These calculated values have been blurred a little, so none is exact.

Within the approximate PBE0 approximation, the (+3/+5) thermodynamic transition level above the valence band edge for the (Hf_La–N_O) defect complex in A-type La2O3 (remark: Hf_La–N_O(+5) may not be converged) takes the value about 1.9 eV.
[approximate HSE] The (0/+1) thermodynamic transition level above the valence band edge for the (Sc_Hf–Ta_Hf) defect complex in ferroelectric orthorhombic HfO2 is 0.7 eV.
Approximate r²SCAN | the (P_Te–V_Zn) defect complex in ZnTe (remark: the host may rearrange around P_Te–v_Zn(+1); P_Te–v_Zn can rearrange into a lower defect) | (-1/+1) thermodynamic transition level above the valence band edge | -0.03 eV
The approximate HSE data give the (-3/-2) thermodynamic transition level below the conduction band edge for Mg on Si's site next to vanadium (V, which isn't a vacancy) on Si's site in 4H-SiC (P63mc) (remark: at or just beyond a band edge in HSE06) as about -0.1 eV.
